Task: estimate the ML model of a learned potential result for amorphous As34Si5Se28Ge33.
Answer: mass density 4.54 g/cm^3

Q: What does ML-r2SCAN give for Ge at infinite dilution in face-centered cubic Pd?
A: The heat of solution ΔH_sol from the pure element is -1.45 eV.

Task: estimate the ML-r²SCAN+rVV10 with HSE06 band edges result for Ga on Ge's site in Ge4OTe3 (P-1) (in the growth that favours it most) (remark: further charges may be stable).
Answer: formation energy (E_F = E_g/2) 0.79 eV

Task: estimate the ML model of a dielectric-dependent hybrid+SOC result for β-Al0.25In0.5Ga1.25O3/β-AlxIn1−xGaO3 (x = 0.5) on β-Al1.25In0.25Ga0.5O3(010) (remark: this method failed a lab check).
Answer: valence band discontinuity ΔE_v (positive if higher in β-Al0.25In0.5Ga1.25O3) -0.06 eV

Q: What does ML-r2SCAN give for the Yb3Ge5/InGaAs2(001) interface?
A: The interface energy per unit area is 0.14 J/m².

Q: What does ML-r2SCAN give for Ba6In5Sn intermetallic (Cmmm, orthorhombic)?
A: The Drude plasma frequency is 3.32 eV.

Q: What does ML-DD-RSH-CAM give for a N antisite on the Zn site in Li6Zn9N8 (lithium zinc nitride) (Imm2, orthorhombic) (remark: further charges may be stable)?
A: The acceptor ionization energy (0/-1) is 1.54 eV.

Task: estimate the ML-r²SCAN+rVV10 result for C26H34N4O10 (P-1).
Answer: E_form -0.36 eV per atom

Task: estimate the ML-r²SCAN+rVV10 with HSE06 band edges result for a LaMg2(111) contact to KDyS2(0001) (remark: this method failed a lab check; 4f levels left out).
Answer: electron barrier height 2.44 eV

Task: estimate the ML-r2SCAN result for SrAg3Ge (strontium silver germanide) (P4/nmm, tetragonal).
Answer: compression modulus 64 GPa

Task: estimate the ML-r2SCAN result for non-crystalline Si0.58Al0.42O1.534N0.17 (remark: a learned potential made the glass).
Answer: ΔE_f -2.76 eV per atom

Task: estimate the ML-r2SCAN result for HfZr2B6 (hafnium zirconium boride) (P6/mmm, hexagonal).
Answer: E_form -1.07 eV per atom

Task: estimate the ML-r²SCAN+rVV10 result for RbHf10ZrP8 (F-43m).
Answer: E_form -1.14 eV per atom

Task: estimate the ML-HSE06 result for amorphous Mg43Si40Ta17 oxynitride with 40% N (remark: a learned potential made the glass).
Answer: predicted E_gap (incl. tail states) 3.80 eV

Task: estimate the ML-r²SCAN with HSE06 band edges result for a substitutional Se impurity at the F site in Sr2NF (Fd-3m, cubic) (remark: further charges may be stable).
Answer: acceptor ionization energy (0/-1) 0.69 eV

Q: What does ML-HSE06 give for Pb4Sb2Te (I-42d, tetragonal)?
A: The predicted bandgap is 0.00 eV.